Learned estimates of DFT results for real and hypothetical materials

Calculations on the Pd host with La solute at T = 600 K with ML-r²SCAN yield a grain boundary segregation free energy of -0.94 eV.